Properties predicted by machine learning for real and hypothetical materials:

monoclinic Ga2NiPt8 (No. 14) / ML-DFT (r2SCAN) / energy width ΔE of the hyperbolic window: 0.000 eV
orthorhombic B3HfPt (No. 63) / ML-DFT (r2SCAN) / energy width ΔE of the hyperbolic window: 0.000 eV
monoclinic HgSbSr (No. 12) / ML-r2SCAN+rVV10 / energy width ΔE of the hyperbolic window: 0.000 eV
orthorhombic Ag5Mg7Y (No. 44) / ML-DFT (r2SCAN) / energy width ΔE of the hyperbolic window: 0.000 eV
orthorhombic CoLu2MgNd6 (No. 65) / ML-DFT (r2SCAN) / energy width ΔE of the hyperbolic window: 0.000 eV
In2AgGa (P4/mmm) / ML-DFT (r2SCAN) / energy width ΔE of the hyperbolic window: 0.000 eV
monoclinic CS3W3 (No. 11) / ML-DFT (r2SCAN) / energy width ΔE of the hyperbolic window: 0.293 eV
Nd2Mo2C3 (C2/m) / ML-DFT (r2SCAN) / energy width ΔE of the hyperbolic window: 0.000 eV
monoclinic Ga2Ni4Sr3 (No. 12) / ML-DFT (r2SCAN) / energy width ΔE of the hyperbolic window: 0.000 eV
rhombohedral GaLa2Zn3 (No. 166) / ML-DFT (r2SCAN) / energy width ΔE of the hyperbolic window: 0.000 eV
tetragonal CrRh5Zn4 (No. 123) / ML-DFT (r2SCAN) / energy width ΔE of the hyperbolic window: 0.000 eV
orthorhombic Ga3GeMg3Mo4Sr9 (No. 63) / ML-DFT (r2SCAN) / energy width ΔE of the hyperbolic window: 0.000 eV